Rough figures, taken from calculations and perturbed at random.

Property: 3D migration energy barrier E_m; system: B_{i} migration in diamond-cubic germanium (Fd-3m, q = +1); approximate HSE06 value: about 0.3 eV.
With the approximate r2SCAN functional, the lowest total energy found for defects 5.68 Å apart minus that of the nearest pair in the -2 charge state for a B–B defect pair (B_{Ge}–B_{Ge}) in germanium-I works out to about -0.4 eV.
For La on Hf's site next to a vacancy of O in HfSiO4 (I41/amd), the pair binding energy (La_{Hf}[-] + v_{O}[0] → (La_{Hf}–v_{O})[-], isolated defects minus complex) at the approximate PBE0 level of theory is about 0.44 eV.
Method: approximate r2SCAN; property: lowest total energy found for defects 4.56 Å apart minus that of the nearest pair in the -3 charge state; structure: a Ta–vacancy defect pair (Ta_{Zr}–v_{Zr}) in monoclinic zirconia (P2_1/c); value: about 0.52 eV.
The entry for Y on Zr's site next to a vacancy of O in HfZrO4 (Pc, an ordered alloy) records the approximate HSE06 double donor level (+/2+) above E_v as 0.02 eV.
In this work, the CBO (Ca0.5Pb0.5Hf0.75Ti0.25O3 relative to BiSc0.5In0.5O3) for the BiSc0.5In0.5O3/Ca0.5Pb0.5Hf0.75Ti0.25O3 interface, (001) orientation, at the in-plane lattice constant of BiSc0.5In0.5O3 (remark: this method failed a lab check: barrier for electrons) at the approximate dielectric-dependent hybrid+SOC level is 0.19 eV.
Property: relative energy (Si site in bulk-like Si0.5Ge0.5 vs. main interface site); system: Si0.5Ge0.5 on Ge(001) with a substitutional Al impurity (Ge or Si site) at the interface (1.55 x 10^14 cm^-2) (remark: the alloy is an ordered stand-in); approximate r2SCAN value: about 0.3 eV.
Turning to Hf_{i} migration in monoclinic zirconia (P2_1/c, q = +4), the approximate r2SCAN (0 1 0) in-plane migration barrier (upper bound) amounts to about 2.27 eV.
For a B–P defect pair (B_{C}–P_{C}) in diamond (carbon), we find the approximate HSE06 pair binding energy (neutral pair from neutral constituents, isolated defects minus complex) to be 5.6 eV.
Within the approximate HSE06 approximation, the pair binding energy (Cl_{Se}[+] + v_{W}[-] → (Cl_{Se}–v_{W})[0], isolated defects minus complex) for a Cl–vacancy defect pair (Cl_{Se}–v_{W}) in 2H-tungsten diselenide takes the value 1.82 eV.
For the bulk-to-interface segregation energy ΔE_seg (In0.25Ga0.75N bulk reference) for selenium substituted for nitrogen at the interface of In0.25Ga0.75N grown on GaN(0001) (2.85 x 10^14 cm^-2), the approximate HSE06 value is about -0.13 eV.
Property: migration barrier at least along [0 0 1]; system: Sn migration by the vacancy mechanism in TaN (P-6m2, WC-type, on Ta's site, paired with a vacancy of Ta); approximate r2SCAN value: 4.66 eV.
The approximate HSE06 data give the transition level (3+/4+) above E_v for a Cl–P defect pair (Cl_{C}–P_{C}) in 4H-silicon carbide (P6_3mc) (remark: Cl_C–P_C(+4) may not be converged) as 1.1 eV.
The approximate r²SCAN+rVV10 with HSE06 band edges data give the CBO (Mo0.25W0.75S2 relative to MoSeTe) for a bilayer with Mo0.25W0.75S2 on top of MoSeTe as about -0.2 eV.
